compound	functional	remark	formation energy [eV/atom]
glassy B35Nb19W46 (1.297 g/cc)	ML-r²SCAN+rVV10	a learned potential made the glass	0.07
SiCaBOxNy glass (Si:Ca:B = 62:21:17, O:N = 59:41)	ML-r²SCAN+rVV10	a learned potential made the glass	-2.19
SiBOxNy glass (Si:B = 96:4, O:N = 85:15)	ML-r²SCAN+rVV10	a learned potential made the glass	-2.60
Ge21Sn8Te71 glass	ML-r²SCAN+rVV10	a learned potential made the glass	0.04
Ge70S14Sb7Te9 glass	ML-r²SCAN+rVV10	a learned potential made the glass	0.09
glassy B14Co79Mo7	ML-r2SCAN meta-GGA	a learned potential made the glass	0.10
Si–N–H glass (54 at.% Si, 25 at.% N and 21 at.% H, 2.430 g/cc)	ML-r²SCAN+rVV10	a learned potential made the glass	-0.32
SiCaBOxNy glass (Si:Ca:B = 62:26:12, O:N = 55:45)	ML-r²SCAN+rVV10	a learned potential made the glass	-2.17
GaSiOxNy glass (Ga:Si = 64:36, O:N = 50:50)	ML-r²SCAN+rVV10	a learned potential made the glass	-1.50
amorphous Si61Sb39	ML-r²SCAN+rVV10	a learned potential made the glass	0.22
Ga9Ge32Sb27Te32 glass	ML-r²SCAN+rVV10	a learned potential made the glass	0.04
amorphous Zr15Te40S45	ML-r²SCAN+rVV10	a learned potential made the glass	-0.42
amorphous Ni85B15	ML-r2SCAN meta-GGA	a learned potential made the glass	0.02
Si0.82Ga0.18O1.91 glass	ML-r²SCAN+rVV10	a learned potential made the glass	-2.78
Ge46In5Se39Te10 glass	ML-r²SCAN+rVV10	a learned potential made the glass	-0.11
amorphous N65Hf24Nb11 oxide	ML-r²SCAN+rVV10	a learned potential made the glass	-2.03